Surrogate-model predictions

ML-predicted r2SCAN+rVV10 run on P63/mmc Hf(0001) on Fm-3m Ca(110) finished: work of separation = 1.7 J/m²